ML estimates for materials that may not exist:

ML-DFT (r2SCAN) run on Zn3Na3K6As6ClO22 (space group P21/c) (remark: without LO-TO splitting) finished: highest zone-center phonon frequency = 914 cm-1